Neural-network predictions for possibly hypothetical materials (not calculations).

crystal & space group & system & theory & remark & result \\
\hline
monoclinic GdIn$_{3}$S$_{6}$ & No. 11 & point defect N$_{S}$, at the chemical potential limit most favorable to the defect & ML-r²SCAN with HSE06 band edges & further charges may be stable & defect formation energy E^f for a mid-gap Fermi level 2.4 eV \\
hexagonal BeS & No. 186 & point defect Na$_{Be}$, at the chemical potential limit most favorable to the defect & ML-r²SCAN with HSE06 band edges & further charges may be stable & defect formation energy E^f for a mid-gap Fermi level 1.0 eV \\
cubic BeSe & No. 216 & point defect H$_{i}$, at the chemical potential limit most favorable to the defect & ML-r²SCAN+rVV10 with HSE06 band edges & further charges may be stable & defect formation energy E^f for a mid-gap Fermi level 2.6 eV \\
orthorhombic LaGaO$_{3}$ & No. 62 & point defect Ga$_{La}$, at the chemical potential limit most favorable to the defect & ML-r²SCAN with HSE06 band edges & further charges may be stable & defect formation energy E^f for a mid-gap Fermi level 2.3 eV \\
cubic SiC & No. 216 & point defect B$_{C}$, at the chemical potential limit most favorable to the defect & ML-r²SCAN with HSE06 band edges & further charges may be stable & defect formation energy E^f for a mid-gap Fermi level 1.8 eV \\
monoclinic Li$_{3}$NbO$_{4}$ & No. 15 & point defect O$_{i}$, at the chemical potential limit most favorable to the defect & ML-r²SCAN with HSE06 band edges & further charges may be stable & defect formation energy E^f for a mid-gap Fermi level 2.6 eV \\
hexagonal CdS & No. 186 & point defect Li$_{Cd}$ & an ML model of the study of a defect (r²SCAN+rVV10, against HSE06's band edges) & further charges may be stable & defect formation energy at mid-gap under the most favorable growth conditions 0.4 eV \\
orthorhombic TeO$_{2}$ & No. 19 & point defect H$_{i}$ & an ML model of the study of a defect (r²SCAN, against HSE06's band edges) & further charges may be stable & defect formation energy at mid-gap under the most favorable growth conditions 0.5 eV \\
monoclinic Pb$_{3}$MnTi$_{2}$O$_{9}$ & No. 8 & point defect Nb$_{Ti}$, at the chemical potential limit most favorable to the defect & ML-r²SCAN with HSE06 band edges & further charges may be stable & defect formation energy E^f for a mid-gap Fermi level 0.5 eV \\
Sb2Se3 & R-3m & Sb vacancy, in the growth that favours it most & ML-r²SCAN+rVV10 with HSE06 band edges & further charges may be stable & defect formation energy E^f for a mid-gap Fermi level -0.3 eV \\
triclinic Ge$_{7}$Si$_{25}$ & No. 1 & point defect Co$_{Ge}$, at the chemical potential limit most favorable to the defect & ML-r²SCAN with HSE06 band edges & further charges may be stable & defect formation energy E^f for a mid-gap Fermi level 2.8 eV \\
rhombohedral Bi$_{2}$Se$_{2}$S & No. 160 & point defect F$_{Se}$, at the chemical potential limit most favorable to the defect & ML-r²SCAN+rVV10 with HSE06 band edges & further charges may be stable & defect formation energy E^f for a mid-gap Fermi level 0.3 eV \\